# Approximate values from a learned model for known or invented materials (not calculations)

Formula	Space group	Method	Estimated energy gap [eV]
NaAuS4O14	P21/c	ML-HSE06	3.56
ordered In2Te0.5S2.5	Imma, No. 74	ML-HSE06	0.75
Cs4Rb3TlH8Se8	P21	ML-HSE06	2.26
C6H20Br2N2O2	P-1, No. 2	ML-HSE06	6.38